README: all listed values are machine-learned estimates of what the stated method would give and should not be cited as calculations or measurements. Some random noise has been added.

The surrogate r2SCAN number for the segregation energy per atom (most stable interface position minus a position inside the semiconductor) of the B interstitial where amorphous AlO1.29N0.14 meets Si(001) (remark: an idealized interface; a learned potential made the glass) is -0.2 eV.
Result for a single vanadium interstitial at the boundary between SiGe(001) and a film of Hf (remark: an idealized interface), surrogate r2SCAN level, interface segregation energy (lowest-energy interface site minus semiconductor bulk site): -3.46 eV.
For the Ga-on-Ge substitution at the interface that Ge(110) forms with TaC (remark: an idealized interface), the segregation energy per atom (most stable interface position minus a position inside the semiconductor) at the surrogate r2SCAN level of theory is about -0.55 eV.
The table lists the surrogate r2SCAN segregation energy (dopant energy at the best interface site minus that inside the semiconductor) for a single Ga atom replacing Ge in the interfacial region of GdSi (FeB type)/Ge(110) (remark: an idealized interface) as about -0.37 eV.
Note on the Mn interstitial placed at the TiPt3 (relaxed from COD 1539263)-on-Si(111) interface (remark: an idealized interface): segregation energy per atom (most stable interface position minus a position inside the semiconductor) with surrogate r2SCAN is about -1.4 eV.
The interface segregation energy (referenced to the dopant inside the semiconductor, negative if the best interface site attracts it) obtained with surrogate r2SCAN for an extra Ni atom between lattice sites at the Si(001) face beneath a layer of TiAl2 (remark: an idealized interface) is -1.44 eV.
The predicted minimum segregation energy (interface minus semiconductor interior, at the most favourable site) for one Cr atom in an interstitial position at an interface site in the ZrCu5/Si(111) stack (remark: an idealized interface), using surrogate r2SCAN, is -1.7 eV.
In this work, the dopant segregation energy (best interface site relative to the semiconductor interior, negative if the interface is preferred) for the S interstitial at the interface between Ru (hcp) and SiGe(001) (remark: an idealized interface) at the surrogate r2SCAN level is -3.7 eV.
The entry for Mo3P on Si(111) with a single Na interstitial at the interface (remark: an idealized interface) records the surrogate r2SCAN interfacial segregation energy (energy at the preferred interface site, taking the semiconductor interior as zero) as -0.72 eV.
We report the surrogate r2SCAN dopant segregation energy for the Sc interstitial at the boundary between Ge(111) and a film of TaSi2 (CrSi2 type) (remark: an idealized interface) as -1.9 eV.
